ML estimates (not simulated directly):

orthorhombic BaLaCuSe3 (Cmcm, No. 63), barium-on-lanthanum antisite (Ba_La) | ML-HSE06 (remark: further charges may be stable) | (0/-) CTL above the VBM: 0.1 eV
trigonal Sr4Al10Zn3Ag3 (P3_112, No. 151) | ML-r2SCAN (remark: without LO-TO splitting) | highest phonon wavenumber at q = 0 (without LO–TO splitting): 330 cm^-1